Estimates, from a fitted model

For each compound: ML-estimated enthalpy of formation [eV/atom]; ML-estimated Debye temperature Θ_D [kelvin]
Rh₃B (Pnma, #62) = -0.23 370
cobalt diboride = -0.19 800
Au₂PdCl₈ = -0.40 140
Ba₅Ag₂W₃O₁₅ = -2.6 270
NaTlAsF₇ = -2.4 200
copper(II) titanate = -2.3 450
InCl₃O₉ = -0.34 230
CaAl₀.₉Cr₀.₁TiO₄F = -3.5 600
TaIr₂ = -0.60 330
O₉PbPt₂Sm₂ = -1.9 350
BaTm2O4 (Pnma) = -3.7 380
CeC = -0.47 290
RbGe₃ (I4̄m2, #119) = -0.15 220
Pr₃Tm₂Tl₂Ag₃S₁₀ = -1.6 230
Ni2TiO4 = -2.1 580
Cs6TlSn3F19 = -2.9 170
Mn₃Al₂(GeO₄)₃ = -2.4 610
ErTe₄Sb₂ = -0.58 180
YAu2 = -0.8 230
SrSnS₃ (Pm3̄m, #221) = -1.3 290
Li2MnBr4 = -1.6 200
Li2AgTe2 = -0.70 180
HfTi₂O₆ = -3.4 560
Sr₄V₂O₉ = -3.1 400